These calculated values have been blurred a little, so none is exact.

If approximate r2SCAN+rVV10 with HSE06 band edges is used for the La₂BiO₂ (101)/BaAgSb (10-12) contact (remark: this method failed a lab check: a barrier's change between two metals on one substrate), the resulting p-type Schottky barrier height is 0.05 eV.
Our approximate DFT-HSE06 estimate of the migration energy barrier along the [0 0 1] direction for Hf migration by the interstitial mechanism in Al2O3 (R-3c, corundum, charge +2) is 2.68 eV.
With approximate DFT-HSE06, the migration energy barrier along the [0 0 1] direction for vacancy-assisted diffusion of substitutional Ta on Ge sites in rutile GeO₂ (P4₂/mnm, charge state -3) is about 4.3 eV.
In this work, the trap level E_t − E_v (+6/+7) for the Vac_{O}–N_{O} pair in InGaZnO₄ (P2/m, ordered arrangement of the alloy atoms) (remark: the host may rearrange around N_O–v_O(+7); N_O–v_O(+7) may not be converged; N_O–v_O(+6) may not be converged) at the approximate PBE0 level is about 0.08 eV.
The hole barrier from NaScO₂ into SrCu₂O₂ that approximate r2SCAN+rVV10 with HSE06 band edges assigns to R-3m NaScO2(0001) on I41/amd SrCu2O2(100) is -1.9 eV.
Evaluating the pairing energy ((Si_{Hf}-Ta_{Hf})⁻⁴ from Si_{Hf}⁻² + Ta_{Hf}⁻², > 0 is attractive) for the Ta_{Hf}–Si_{Hf} pair in ferroelectric orthorhombic HfO₂ (remark: some electrons of Si_Hf–Ta_Hf(-4) may be the host's own; the host may rearrange around Si_Hf–Ta_Hf(-4)) with approximate PBE0 gives -0.08 eV.
With the approximate DFT-HSE06 functional, the trap level E_t − E_v (+1/+3) for C on O's site next to Zr on Hf's site in monoclinic HfO2 (P21/c) works out to about 2.65 eV.
The approximate DFT-HSE06 number for the interfacial segregation energy (Si bulk reference) of Si₀.₅Ge₀.₅ on (111) Si with C substitution for either Ge or Si at the interface (1.95×10¹⁴ cm⁻²) (remark: the alloy is an ordered stand-in) is about -0.09 eV.
For reference, the approximate r2SCAN+rVV10 with HSE06 band edges electron barrier from AlAs into Ge₃N₄ for the Ge₃N₄ (10-10)/AlAs (110) heterojunction is about 1.19 eV.
If you need the electron barrier from HfS₂ into ScF₃ for the ScF₃ (110)/HfS₂ (0001) heterojunction, approximate r2SCAN+rVV10 with HSE06 band edges gives 2.0 eV.
The value we adopt for the approximate DFT-r2SCAN dopant energy in bulk Si relative to bulk Si₀.₇₅Ge₀.₂₅ of Cu_i at the Si/Si₀.₇₅Ge₀.₂₅(001) heterointerface (1.66×10¹⁴ cm⁻²) (remark: the alloy is an ordered stand-in) is -0.05 eV.
In the case of a Σ3(111) grain boundary in Mo with O for its roomy atom, in a 2-fold cell, the E_seg per defect from approximate r2SCAN (Ansatz, on a learned potential's structure, mesh ang: 32) is about -1.88 eV.
For the E_seg per defect for the C-segregated Σ13(510) molybdenum grain boundary (interstitial position 1), the approximate r2SCAN (Ansatz, on a learned potential's structure, coarse mesh) value is about -2.52 eV.
Within approximate DFT-r2SCAN, the migration barrier for 3D diffusion for Zn diffusing interstitially in zinc-blende BAs (F-43m, charge state +2) comes to about 1.0 eV.
Result for the Hᵢ–Hf_{Al} pair in theta-Al₂O₃, approximate DFT-HSE06 level, trap level E_t − E_v (0/+2): about 3.85 eV.
For Br in Pt at 500 K, we find the approximate DFT-r2SCAN E_seg at the most stable site to be about -1.41 eV.
In this work, the hole barrier from In₀.₃₇₅Al₀.₄₃₇₅Ga₀.₁₈₇₅As into In₀.₁₂₅Ga₀.₈₇₅As₀.₈₁₂₅Sb₀.₁₈₇₅ for In0.375Al0.4375Ga0.1875As/In0.125Ga0.875As0.8125Sb0.1875 on InP(001) at the approximate HSE06 + SOC level is -0.4 eV.
